crystal  functional  unrelaxed work of separation [J/m²]
Sn (100)/ZrS2 monolayer contact  ML-r2SCAN+rVV10  0.47
Cr (110)/GaTe monolayer contact  ML-r2SCAN+rVV10  1.34
monolayer GaSe on 1T-TaS2  ML-r2SCAN+rVV10  0.27
monolayer ZrNCl on Pb(110)  ML-r2SCAN+rVV10  0.31
TaS2/Bi2Se3 monolayer contact  ML-r2SCAN+rVV10  0.27
Cd (0001)/BiOBr monolayer contact  ML-r2SCAN+rVV10  0.33
monolayer ZrS3 on Pt(100)  ML-r2SCAN+rVV10  2.35
TaS2/PdSe2 monolayer contact  ML-r2SCAN+rVV10  0.31
NbC (100)/Sb2Te3 monolayer contact  ML-r2SCAN+rVV10  0.68
PtTe/BiOCl monolayer contact  ML-r2SCAN+rVV10  0.23
monolayer BiOCl on Sc(0001)  ML-r2SCAN+rVV10  5.37
monolayer MoS2 on Pd(110)  ML-r2SCAN+rVV10  1.66
Zn (10-10)/SnS monolayer contact  ML-r2SCAN+rVV10  0.52
In (101)/PbI2 monolayer contact  ML-r2SCAN+rVV10  0.26
CuZn (110)/ZrSe2 monolayer contact  ML-r2SCAN+rVV10  0.69
Pt (100)/h-BN monolayer contact  ML-r2SCAN+rVV10  0.52
HfTe2/MoSSe monolayer (Se side down) contact  ML-r2SCAN+rVV10  0.26
VN (100)/SnSe monolayer contact  ML-r2SCAN+rVV10  0.69
monolayer GaTe on Mg(0001)  ML-r2SCAN+rVV10  0.23
TaN (100)/ZrS3 monolayer contact  ML-r2SCAN+rVV10  3.92
In (001)/PdSe2 monolayer contact  ML-r2SCAN+rVV10  0.68
Au (100)/α-In2Se3 monolayer (tetrahedral In down) contact  ML-r2SCAN+rVV10  0.57
Ir (110)/Bi2Se3 monolayer contact  ML-r2SCAN+rVV10  3.36
Pd (111)/TiS3 monolayer contact  ML-r2SCAN+rVV10  1.71
Sn (101)/PtSe2 monolayer contact  ML-r2SCAN+rVV10  0.48
Sn (101)/PdS2 monolayer contact  ML-r2SCAN+rVV10  0.43
monolayer Bi2Te3 on Pb(100)  ML-r2SCAN+rVV10  0.39
Y (0001)/WS2 monolayer contact  ML-r2SCAN+rVV10  1.77
monolayer α-In2Se3 (tetrahedral In down) on Pd(100)  ML-r2SCAN+rVV10  1.85
HfSiS/TiS3 monolayer contact  ML-r2SCAN+rVV10  0.33
Os (10-10)/BiOI monolayer contact  ML-r2SCAN+rVV10  0.83
Al (111)/phosphorene monolayer contact  ML-r2SCAN+rVV10  0.70